Approximate values from a learned model for known or invented materials.

Calculations on FeSn on diamond(001) with ML-r2SCAN with HSE06 band edges (remark: this method failed a lab check) yield an n-type Schottky barrier of 4.30 eV.
Calculations on the interface of YGaO3 with NaTaO3 grown on La0.5Bi0.5AlO3(001) with an ML model of a dielectric-dependent hybrid+SOC (remark: this method failed a lab check) yield a conduction band discontinuity ΔEc (positive if higher in the second layer) of -1.84 eV.
With ML-DD-RSH-CAM, we obtain for Sb-site C in LiBeSb [F-43m] (remark: further charges may be stable) a trap level Et − Ev (-1/0) of 0.00 eV.
With ML-DFT-r2SCAN, we obtain for a-Nb0.37Ti0.31Zr0.2Ba0.12O2.06 (remark: a learned potential made the glass) a DC dielectric constant of 23.4.
With ML-r2SCAN+rVV10, we obtain for BaSO4 [P4/nmm] an estimated E_gap of 6.14 eV.
With ML-DFT-r2SCAN, we obtain for Na2Nb2Se3S [P3m1] an electron effective mass of 0.63 m₀.
Calculations on Te vacancy in Cd4Te3Se [Pmn21] (in the growth that favours it most) with ML-r2SCAN+rVV10 with HSE06 band edges (remark: further charges may be stable) yield a midgap formation energy of 1.62 eV.
With ML-DFT-HSE06, we obtain for P-site O in Cd2SnSiP4 [I-4] (remark: further charges may be stable) a trap level Et − Ev (-1/0) of 1.06 eV.
Calculations on the interface of In0.9375Al0.0625As0.5P0.5 with CdSe grown on InAs0.375P0.625(001) with ML-HSE06+SOC (remark: this method failed a lab check) yield a valence band discontinuity ΔEv (positive if higher in the first layer) of 0.51 eV.
With ML-DFT-r2SCAN, we obtain for a (101) slab of Pb2Eu2In2N [I41/amd] a work function φ of 3.30 eV.
With ML-DFT-r2SCAN, we obtain for a (111) slab of Ba6Mg4Sc10Te10O15 [P4/mmm] a surface formation energy of 0.70 J m⁻².
With ML-r2SCAN+rVV10, we obtain for a (221) slab of MnFeRh2 [P4/mmm] a surface formation energy of 2.66 J m⁻².